Machine-learning estimates, not calculations

TbZn (100)/Pd (110) interface | surrogate r2SCAN+rVV10 | work of separation 4.54 J m⁻²
hexagonal Co (101̄0)/ThNi₂ (101̄1) interface | surrogate r2SCAN+rVV10 | work of separation 3.54 J m⁻²
ZrAl₃ (001)/HgF₂ (110) interface | surrogate r2SCAN+rVV10 (remark: this method failed a lab check: work of separation) | work of separation 4.04 J m⁻²
IrO₂ (100)/Th₃P₄ (110) interface | surrogate r2SCAN+rVV10 (remark: this method failed a lab check: work of separation) | work of separation 3.8 J m⁻²
TaSi₂ (0001)/Nb₂GaC (0001) interface | surrogate r2SCAN+rVV10 | work of separation 5.15 J m⁻²
TiRe (110)/InP (100) interface | surrogate r2SCAN+rVV10 (remark: this method failed a lab check: work of separation) | work of separation 3.44 J m⁻²
P-6m2 WC(10-11) on Pnma Co2Si(100) | surrogate r2SCAN+rVV10 | work of separation 5.57 J m⁻²
P4/mmm MnPd(110) on R-3m RbYS2(10-11) | surrogate r2SCAN+rVV10 (remark: this method failed a lab check: work of separation) | work of separation 0.77 J m⁻²